crystal  symmetry  theory  result
orthorhombic BaMn2C2O6F2  Cmcm, No. 63  ML-r2SCAN  electronic permittivity 2.87
rhombohedral KTaB2O6  R-3, No. 148  ML-HSE06, on the structure from r²SCAN  electronic permittivity in HSE06 2.98
tetragonal InAlP2O8  P-4, No. 81  ML-HSE06  electronic permittivity 2.33
tetragonal WSc2O6  P42/mnm, No. 136  ML-HSE06, on the structure from r²SCAN+U+rVV10  electronic permittivity 4.70
tetragonal AlSr2AgS4  I-42m, No. 121  ML-r2SCAN  electronic permittivity 5.07
monoclinic Nb3HoO9  P21/m, No. 11  ML-r2SCAN  electronic permittivity by r2SCAN 5.15
tetragonal InAgCaF6  P42nm, No. 102  ML-r2SCAN  electronic permittivity 2.27
cubic Ga6Ba6Sb3NO21  Fm-3m, No. 225  ML-HSE06  electronic permittivity 4.03
NaIrSe2  R-3m  ML-r2SCAN  electronic permittivity by r2SCAN 10.0
trigonal Ba3Te2Se2S7  P-3m1, No. 164  ML-HSE06  electronic permittivity 8.2
triclinic Pd3Ca2O8  P-1, No. 2  ML-r²SCAN and HSE06  electronic permittivity 5.77
trigonal BiTiPaGdSbO10  P3m1, No. 156  ML-HSE06  electronic permittivity 4.82
trigonal calcium sulfate  P3121, No. 152  ML-HSE06  electronic permittivity 2.46
triclinic Fe4DyLaO7  P1, No. 1  ML-r²SCAN+U and HSE06  electronic permittivity 4.56
orthorhombic Al2CaSiN4  Pmn21, No. 31  ML-HSE06, on the structure from r²SCAN  electronic permittivity in HSE06 4.27
Rb2CsTlF6  Fm-3m  ML-HSE06  electronic permittivity 2.07